Estimated by a model fitted to DFT

Compound	Method	Remark	Work of separation [J/m²]
P-6m2 WC(10-10) on P213 CoSi(100)	ML-r2SCAN+rVV10	-	4.11
F-43m BeS(110) with a Pm-3m ThTe(110) overlayer	ML-r2SCAN+rVV10	this method failed a lab check: work of separation	0.64
P4<sub>2</sub>/mnm MnO<sub>2</sub>(100) with a Pm-3m SrMg(100) overlayer	ML-r2SCAN+rVV10	this method failed a lab check: work of separation	3.37
Pm-3m YAg(110) with a Pm-3m CoGa(110) overlayer	ML-r2SCAN+rVV10	-	2.84
hafnium oxide (011) (Pbca) with a lithium cobalt oxide (0001) overlayer	ML-r2SCAN+rVV10	-	1.85
Cmcm Ta<sub>3</sub>N<sub>5</sub>(001) with a C2/c Ta<sub>6</sub>S(001) overlayer	ML-r2SCAN+rVV10	this method failed a lab check: work of separation	4.32
R-3m Sr<sub>2</sub>NBr(10-14) with a P-4m2 InGaAs<sub>2</sub>(001) [zincblende (100)] overlayer	ML-r2SCAN+rVV10	-	1.13
Fm-3m Ca(110) with a P6/mmm VB<sub>2</sub>(10-12) overlayer	ML-r2SCAN+rVV10	-	2.6
R-3m B<sub>6</sub>O(01-12) with a P6/mmm BaAg<sub>5</sub>(11-21) overlayer	ML-r2SCAN+rVV10	this method failed a lab check: work of separation	2.39
Cmcm NiB(111) on P4/nmm BiOCl(001)	ML-r2SCAN+rVV10	this method failed a lab check: work of separation	0.32
Ag(111)/α-MoB-type WB(110)	ML-r2SCAN+rVV10	this method has passed no lab check, and failed one on pairs that react	2.2
Fd-3m Si(111) with a Cmcm BaPd(111) overlayer	ML-r2SCAN+rVV10	this method failed a lab check: work of separation	2.17
I4/mmm Cs<sub>2</sub>HgO<sub>2</sub>(101) with a Fm-3m Pd(110) overlayer	ML-r2SCAN+rVV10	this method failed a lab check: work of separation	0.89
P-3m1 Mg<sub>3</sub>Sb<sub>2</sub>(10-11) with a R-3m KErTe<sub>2</sub>(10-11) overlayer	ML-r2SCAN+rVV10	-	0.58
Au(001)/TiAl-ended antiperovskite-type Ti<sub>3</sub>AlN(111)	ML-r2SCAN+rVV10	this method has passed no lab check, and failed one on pairs that react	3.83
Pnma YF<sub>3</sub>(010) with a Fm-3m ThN(110) overlayer	ML-r2SCAN+rVV10	this method failed a lab check: work of separation	0.85